ML-r2SCAN meta-GGA predicts that amorphous H49C16In30O5 at 2.289 g/cm³ (remark: a learned potential made the glass) has a static dielectric constant of 15. ML-r2SCAN meta-GGA gives glassy Si₀.₆₃Ca₀.₂₁Ti₀.₁₆O₁.₇₉ (remark: a learned potential made the glass) a static dielectric constant of 7.5. ML-r2SCAN meta-GGA gives glassy B₀.₃₅Si₀.₃₄Hf₀.₃₁OxNy (N/(N+O) = 0.34) (remark: a learned potential made the glass) a static dielectric constant of 9. ML-r2SCAN meta-GGA predicts that glassy Zr₀.₈₂Al₀.₁₃Ba₀.₀₅O₁.₈₈₅ (remark: a learned potential made the glass) has a static dielectric constant of 21. ML-r2SCAN meta-GGA gives amorphous Ge72Mo17P11 oxide (remark: a learned potential made the glass) a static dielectric constant of 6.3. ML-r2SCAN meta-GGA predicts that glassy Al₀.₆₆Ta₀.₃₄O₁.₈₄ (remark: a learned potential made the glass) has a static dielectric constant of 11. ML-r2SCAN meta-GGA gives amorphous Sn51Si24Zn14Ga11 oxide (remark: a learned potential made the glass) a static dielectric constant of 11. ML-r2SCAN meta-GGA gives glassy Hf₀.₆₁Zr₀.₂₅Y₀.₀₉Ga₀.₀₅O₁.₉₃ (remark: a learned potential made the glass) a static dielectric constant of 20.